Machine-learning estimates, not calculations

Ir2P(111) [Fm-3m]/GaAs(111)B [F-43m]; ML-r2SCAN+rVV10 (remark: this method failed a lab check: work of separation); work of separation: 2.65 J/m²
Nb(110) [Im-3m]/Al2O3(01-12) [R-3c]; ML-r2SCAN+rVV10 (remark: this method failed a lab check: work of separation); work of separation: 1.9 J/m²
Fm-3m Cs2SnCl6(111) on P-3m1 La2O2S(0001); ML-r2SCAN+rVV10; work of separation: 0.37 J/m²
Pm-3m YPd3(100) on P63/mmc CuScO2(11-20); ML-r2SCAN+rVV10 (remark: this method failed a lab check: work of separation); work of separation: 2 J/m²
Ho(0001) [P63/mmc]/NiB(111) [Cmcm]; ML-r2SCAN+rVV10; work of separation: 3.68 J/m²
DyNiSb(110) [F-43m]/Na2PtO2(001) [Immm]; ML-r2SCAN+rVV10; work of separation: 1.24 J/m²
Fm-3m Ir(111) on P63/mmc Os(10-11); ML-r2SCAN+rVV10; work of separation: 6.55 J/m²
Nb21S8(100) [I4/m]/NbP(001) [I41md]; ML-r2SCAN+rVV10; work of separation: 4.2 J/m²
CaWO4(112) (scheelite structure)/Pb(001) interface; ML-r2SCAN+rVV10 (remark: this method failed a lab check: a work of adhesion's change between two substrates); work of separation: 0.38 J/m²
P63/m Si3N4(10-10) on P42/mnm ZnF2(100); ML-r2SCAN+rVV10; work of separation: 1.62 J/m²
CdGeAs2(100) [I-42d]/AgIn5Se8(001) [P-42m]; ML-r2SCAN+rVV10; work of separation: 0.45 J/m²
AgInS2(110) [I-42d]/MgSiAs2(110) [I-42d]; ML-r2SCAN+rVV10; work of separation: 1.41 J/m²
Na(110) [Im-3m]/ScSe(100) [Fm-3m]; ML-r2SCAN+rVV10; work of separation: 0.48 J/m²
Rb2Se3(110) [Cmc21]/Zn2V2O7(110) [C2/m]; ML-r2SCAN+rVV10; work of separation: 0.64 J/m²
HoMg(100) [Pm-3m]/ZrO2(100) [Pca21]; ML-r2SCAN+rVV10 (remark: this method failed a lab check: work of separation); work of separation: 2.85 J/m²
NbSe2(0001) [P63/mmc]/Li(110) [Im-3m]; ML-r2SCAN+rVV10; work of separation: 2.24 J/m²
Sb(0001) on Mo-ended MoB2(0001) (rhombohedral MoB2 structure); ML-r2SCAN+rVV10 (remark: this method has passed no lab check, and failed one on pairs that react); work of separation: 2.03 J/m²
MoSi2(101) [I4/mmm]/MoGe2(001) [Pnma]; ML-r2SCAN+rVV10; work of separation: 3.3 J/m²
NbPd3(101) [I4/mmm]/Tl(10-11) [P63/mmc]; ML-r2SCAN+rVV10; work of separation: 2.4 J/m²
NiMnSb(110) [F-43m]/CoGe(110) [C2/m]; ML-r2SCAN+rVV10; work of separation: 2.68 J/m²
P21/c La2SiO5(010) on C2/m ZnV2O6(10-1); ML-r2SCAN+rVV10; work of separation: 0.9 J/m²
I4/mmm In(101) on Fm-3m PbS(100); ML-r2SCAN+rVV10 (remark: this method failed a lab check: work of separation); work of separation: 0.62 J/m²
HoAs(100) [Fm-3m]/SrTiO3(110) [Pm-3m]; ML-r2SCAN+rVV10 (remark: this method failed a lab check: work of separation); work of separation: 1.01 J/m²
P-62m TaN(10-10) on Fm-3m HfB12(100); ML-r2SCAN+rVV10; work of separation: 4.16 J/m²
Al(111) on WO3(−101) (monoclinic tungsten trioxide structure); ML-r2SCAN+rVV10 (remark: this method failed a lab check: a work of adhesion's change between two substrates); work of separation: 1.18 J/m²
TbTe(100) [Fm-3m]/Nb2C(201) [Pnma]; ML-r2SCAN+rVV10; work of separation: 1.88 J/m²
CuAu(101) on Sr-ended SrVO3(001) (cubic perovskite structure); ML-r2SCAN+rVV10 (remark: this method has passed no lab check, and failed one on pairs that react); work of separation: 1.16 J/m²
P63/mmc Co(0001) on P-3m1 TiS2(0001); ML-r2SCAN+rVV10 (remark: this method failed a lab check: work of separation); work of separation: 1.69 J/m²
LaMg3(111) [Fm-3m]/CaGe2O5(010) [P-1]; ML-r2SCAN+rVV10 (remark: this method failed a lab check: work of separation); work of separation: 2.15 J/m²
Fm-3m LaS(100) on P63/mmc Cr2AlC(10-10); ML-r2SCAN+rVV10; work of separation: 1.31 J/m²
TmIn3(100) [Pm-3m]/TbTe(100) [Fm-3m]; ML-r2SCAN+rVV10; work of separation: 1.48 J/m²
MoP(10-10) [P-6m2]/HgF2(110) [Fm-3m]; ML-r2SCAN+rVV10 (remark: this method failed a lab check: work of separation); work of separation: 1.35 J/m²